Neural-network predictions

CoWO3(BO3) (P2_1/m); ML-DFT-r2SCAN; valence-band separation Ev1 − Ev2 within the VBM spin channel: 0.008 eV
Ba2Pd7O18 (P-1); ML-r2SCAN shifted to the HSE06 gap; n∞: 3.44
WCrLa2 (Amm2); ML-DFT-r2SCAN; largest on-site spin moment (sphere-integrated): 2.61 μ_B
Sr8B7O2N11S4 (C2); ML-r2SCAN + spin-orbit coupling; spin-splitting parameter α of the conduction band: 0.0445 eV Å